ML estimates for real and hypothetical materials (not first-principles results)

ML-DFT (r2SCAN) run on tetragonal Zr4NiBi2 in I4/mcm finished: Drude plasma frequency = 2.0 eV
ML-r2SCAN+rVV10 run on BaAg3Te3 in Immm finished: Drude plasma frequency = 2.5 eV
ML-DFT (r2SCAN) run on MnFe2Ir5 in Pmmn finished: Drude plasma frequency = 2.9 eV
ML-DFT (r2SCAN) run on Ti12AuGa3 in Pmmm finished: Drude plasma frequency = 2.1 eV
ML-DFT (r2SCAN) run on monoclinic HfZn8 in C2/m finished: Drude plasma frequency = 5.1 eV
ML-DFT (r2SCAN) run on orthorhombic La2Co4Fe5 in Ibam finished: Drude plasma frequency = 2.7 eV
ML-DFT (r2SCAN) run on rhombohedral Ga2Ag2PdPt18Au in R3m finished: Drude plasma frequency = 4.8 eV
ML-DFT (r2SCAN) run on monoclinic Ba10BiAu9C2O9 in C2/c finished: Drude plasma frequency = 1.5 eV
ML-r2SCAN+rVV10 run on Ca3TaO in C2/m finished: Drude plasma frequency = 2.3 eV
ML-DFT (r2SCAN) run on tetragonal Hf2RhGa4In2 in I4/mmm finished: Drude plasma frequency = 4.5 eV
ML-DFT (r2SCAN) run on trigonal Zn7Ga10AgRh2O4 in P3m1 finished: Drude plasma frequency = 3.8 eV
ML-DFT (r2SCAN) run on cubic Sr3Sc9Ni8Ir4Os12 in F-43m finished: Drude plasma frequency = 2.0 eV
ML-DFT (r2SCAN) run on monoclinic Pd3CuAu4 in C2/m finished: Drude plasma frequency = 6.0 eV
ML-DFT (r2SCAN) run on orthorhombic YCo2Zn10 in Fmmm finished: Drude plasma frequency = 3.9 eV
ML-DFT (r2SCAN) run on Ta4C3 in Cmmm finished: Drude plasma frequency = 4.6 eV
ML-DFT (r2SCAN) run on tetragonal ScIr2Zn in P4/mmm finished: Drude plasma frequency = 5.9 eV
ML-DFT (r2SCAN) run on tetragonal LuRh2Al4 in P4/mmm finished: Drude plasma frequency = 5.1 eV
ML-DFT (r2SCAN) run on cubic MgNbFeIr in F-43m finished: Drude plasma frequency = 2.0 eV
ML-DFT (r2SCAN) run on HoPdIn in P-62m finished: r2SCAN plasma frequency = 3.8 eV
ML-DFT (r2SCAN) run on cubic HfGe7 in Fm-3m finished: Drude plasma frequency = 4.5 eV
ML-DFT (r2SCAN) run on monoclinic Sn2BiPd in C2/m finished: Drude plasma frequency = 6.0 eV
ML-DFT (r2SCAN) run on LaTa3Pd4Ru2Au3 in P-42m finished: Drude plasma frequency = 2.9 eV
ML-DFT (r2SCAN) run on Zr3Ti2Al4 in C2/m finished: Drude plasma frequency = 2.0 eV
ML-r2SCAN+rVV10 run on orthorhombic Sr6Au2In in Amm2 finished: Drude plasma frequency = 2.1 eV
ML-DFT (r2SCAN) run on hexagonal Ba2Ga3In6 in P-62m finished: Drude plasma frequency = 3.2 eV
ML-r2SCAN, from the Fermi surface run on Ta5NbRu4 in C2/m finished: mean intraband plasma frequency = 3.8 eV
ML-DFT (r2SCAN) run on tetragonal Al2CoCu2 in I4/mmm finished: Drude plasma frequency = 5.3 eV
ML-DFT (r2SCAN) run on rhombohedral Sc2Mg3Te3 in R3m finished: Drude plasma frequency = 2.0 eV
ML-DFT (r2SCAN) run on tetragonal Fe5GaAl2 in P4/mmm finished: Drude plasma frequency = 5.1 eV
ML-DFT (r2SCAN) run on tetragonal Zr2AgIr in P4/mmm finished: Drude plasma frequency = 4.6 eV
ML-DFT (r2SCAN) run on tetragonal LaBiSbPRh2 in P4/nmm finished: Drude plasma frequency = 3.7 eV
ML-r2SCAN+U run on cubic CaCr7O12 in Im-3 finished: Drude plasma frequency = 1.0 eV